{"compound": "LiAlV2Cd3O10", "space_group": "#2", "method": "ML-r²SCAN", "remark": "without LO-TO splitting", "maximum zone-center phonon frequency (no LO-TO splitting) [cm⁻¹]": 926}
{"compound": "ordered AcMg0.5Zn0.5PO", "space_group": "#166", "method": "ML-r²SCAN", "remark": "without LO-TO splitting", "maximum zone-center phonon frequency (no LO-TO splitting) [cm⁻¹]": 470}
{"compound": "Ca8Y2SiO13", "space_group": "I4/mcm", "method": "ML-r²SCAN", "remark": "without LO-TO splitting", "maximum zone-center phonon frequency (no LO-TO splitting) [cm⁻¹]": 806}
{"compound": "Ca2GeO4", "space_group": "P-3m1", "method": "ML-r²SCAN", "remark": "without LO-TO splitting", "maximum zone-center phonon frequency (no LO-TO splitting) [cm⁻¹]": 814}
{"compound": "LaThSiO4N", "space_group": "#14", "method": "ML-r²SCAN", "remark": "without LO-TO splitting", "maximum zone-center phonon frequency (no LO-TO splitting) [cm⁻¹]": 952}
{"compound": "B2O3", "space_group": "#206", "method": "ML-HSE06", "remark": "without LO-TO splitting", "maximum zone-center phonon frequency (no LO-TO splitting) [cm⁻¹]": 1654}
{"compound": "Mn2CrTe6", "space_group": "P21/m", "method": "ML-r²SCAN", "remark": "without LO-TO splitting", "maximum zone-center phonon frequency (no LO-TO splitting) [cm⁻¹]": 234}
{"compound": "Tb3RhS6", "space_group": "Cmc21", "method": "ML-r²SCAN", "remark": "without LO-TO splitting", "maximum zone-center phonon frequency (no LO-TO splitting) [cm⁻¹]": 362}